Output of a DFT surrogate (not simulated directly):

YFe3Ge2C (Immm) was studied in ML-r2SCAN, where its minimum reflectance of the dip equals 42.6 %.
Within ML-r2SCAN, against HSE06's band edges, interstitial Si in Zn4Se3S (R3m) is found to have a deepest defect transition level, from the nearer of the VBM and CBM of 1.09 eV.
intermetallic Ca2Al3 (Fdd2) was studied in ML-r2SCAN, where its v_t equals 3.70 km s⁻¹.
LiMnAsO4 (lithium manganese arsenate) (Cmcm) was studied in ML-r2SCAN+U, where its estimated band gap volume deformation potential equals 1.82 eV.
Within ML-r2SCAN+rVV10 with HSE06 band edges, YB12(110) [Fm-3m]/GdAlO3(110) [Pnma] (remark: this method failed a lab check; 4f levels left out) is found to have a hole barrier height of 4.25 eV.
Li4Mn4P8Pd3S21 (P-1) was studied in ML-r2SCAN+rVV10, where its magnetic moment per atom equals 0.000 μB/atom.
intermetallic Sr2Au4Ga3In (P-4m2) was studied in ML-r2SCAN, where its mean atomic volume equals 22.1 A^3/atom.
ordered Hf0.5Zr0.5O2 (P1) was studied in ML-r2SCAN, where its first-moment Debye temperature equals 703 K.
The Co(Mg) defect in Sn2Mg2As3P (C2) was studied in ML-r2SCAN+rVV10 with HSE06 band edges (remark: further charges may be stable), where its acceptor level (0/1−) below E_c equals 0.18 eV.
Se49Te26C25 glass was studied in ML-r2SCAN+rVV10 (remark: a learned potential made the glass), where its mean coordination number ⟨r⟩ equals 2.6.
Within ML-r2SCAN, BaEr3 (P-6m2) is found to have an ε_2^inter(3 eV) of 8.7.
Within ML-r2SCAN, MgSbZnIn (Pmmm) is found to have an abs. cross section per particle volume (small sphere in water, 400–700 nm) of 9.02 μm²/μm³.
TiO2-Al2O3-HfO2 glass (molar ratio 69.6:10.5:19.9) was studied in ML-r2SCAN with HSE06's shift (remark: a learned potential made the glass; this method failed a lab check), where its n(633 nm) equals 2.235.
InMnCaSrO5 (C2) was studied in ML-HSE06, where its electronic polarizability equals 14.4 Å³ per formula unit.
Ni6Co3Zn5MnSc3 (Cmc2_1) was studied in ML-r2SCAN, where its ε_2^inter(0.75 eV) equals 57.
Ga6WIn2 (P-62m) was studied in ML-r2SCAN, where its lowest bare plasma energy over all polarisations equals 4.12 eV.